Crystal, Symmetry, System, Functional, Result
HgIn2GeAs4, P-42m, (101) face, ML-r²SCAN, surface energy 0.55 J/m2
erbium antimonide Er5Sb7, C2/m, "neutral Er monovacancy (VEr), Er-rich", ML-r²SCAN, formation energy 3.90 eV